Estimated by a model fitted to DFT

Crystal & Space group & Case & Method & Remark & Result \\
\hline
SiC & P63mc & K migration by the vacancy mechanism, 4H, on C's site, paired with a vacancy of C, charge -1 & ML-predicted r²SCAN & - & migration barrier 4.4 eV \\
cubic Y$_{2}$O$_{3}$ & - & Zn$_{Y}$–V$_{Y}$ center & ML-predicted HSE06 & - & pair binding energy (> 0 is attractive) for Zn$_{Y}$ (q = -1) + V$_{Y}$ (q = -3) → (Zn$_{Y}$-V$_{Y}$) (q = -4) -0.44 eV \\
MgO & Fm-3m & Ba on Mg's site next to Na on Mg's site & ML-estimated HSE06 & - & pair binding energy (> 0 is attractive) for Fermi energy at the valence band edge 0.58 eV \\
monoclinic ZrO2 & P21/c & Cl on O's site next to Zn on Zr's site & estimated HSE06 & - & pair binding energy (> 0 is attractive) for Fermi energy at mid-gap 1.81 eV \\
HfZrO4 & Pc & Cu on Zr's site next to Sc on Zr's site, an ordered alloy & ML-predicted HSE06 & - & pair binding energy (> 0 is attractive) for Fermi energy at mid-gap -0.11 eV \\
GeO$_{2}$ & P4$_{2}$/mnm & I$_{i}$ migration, rutile, +1 charge state & ML-predicted r²SCAN & - & migration barrier 0.73 eV \\
Si & - & Mn$_{i}$ migration, +2 charge state & ML-r²SCAN & - & migration barrier 0.84 eV \\
HfO$_{2}$ & Pca2$_{1}$ & oxygen-vacancy-assisted migration of oxygen-site nitrogen, polar orthorhombic, neutral & ML-HSE06 & - & migration barrier 2.12 eV \\
monoclinic Ga$_{2}$O$_{3}$ & - & N$_{O}$–Fe$_{i}$ center & estimated HSE06 & shallow levels aren't counted & (+2/+1) defect level below the bottom of the conduction band 2.79 eV \\
β-Si$_{3}$N$_{4}$ & - & Na$_{Si}$–V$_{N}$ center & ML-HSE06 & shallow levels aren't counted & (-2/-4) defect level below the bottom of the conduction band 0.68 eV \\
anatase TiO$_{2}$ & - & P$_{O}$–Zr$_{Ti}$ center & surrogate HSE06 & shallow levels aren't counted & (+7/+5) defect level above the top of the valence band 1.8 eV \\
CdTe & - & Mo$_{Cd}$–Na$_{Cd}$ center & ML-HSE06 & - & pair binding energy (> 0 is attractive) for Mo$_{Cd}$ (q = +1) + Na$_{Cd}$ (q = -1) + h⁺ → (Mo$_{Cd}$-Na$_{Cd}$) (q = +1) 0.34 eV \\
2H-MoS$_{2}$ & - & Nb$_{Mo}$–Re$_{Mo}$ center & ML-estimated HSE06 & - & pair binding energy (> 0 is attractive) for neutral pair from neutral constituents 1.35 eV \\
La$_{2}$O$_{3}$ & P-3m1 & I$_{i}$ migration, hexagonal, -1 charge state & ML-HSE06 & - & migration barrier 0.86 eV \\
GaN & - & Cu$_{i}$–Ni$_{i}$ center & ML-HSE06 & - & pair binding energy (> 0 is attractive) for Fermi energy at mid-gap 0.14 eV \\
sapphire (Al$_{2}$O$_{3}$) & - & Ta$_{Al}$–Y$_{Al}$ center & ML-HSE06 & shallow levels aren't counted & (+1/0) defect level below the bottom of the conduction band 2.42 eV \\